Estimated by a model fitted to DFT

monoclinic HfO2, K on Hf's site next to a vacancy of Hf
functional: ML-HSE06
binding energy (positive if they attract) (K_Hf(-3) + v_Hf(0) → K_Hf–v_Hf(-3)): 2.06 eV

SiC, Mn atom at an interstitial site in charge state +2, 4H
functional: estimated HSE06
activation energy for migration: 2.83 eV